Estimates for ideal, clean interfaces

Within ML-r2SCAN+rVV10, cubic TaN(100) on top of CuFeO₂(011̄2) (remark: this method failed a lab check: work of separation) is found to have a work of separation of 2.03 J/m².
Pm-3m LaPd3(100) on I4/mmm Pt2Si(112) was studied in ML-r2SCAN+rVV10, where its work of separation equals 3.06 J/m².
Within ML-r2SCAN+rVV10, KCl(110) on top of YF₃(010) is found to have a work of separation of 0.51 J/m².
P63mc GaN(10-10) on Pmn21 Cu2CdSiS4(110) was studied in ML-r2SCAN+rVV10, where its work of separation equals 0.81 J/m².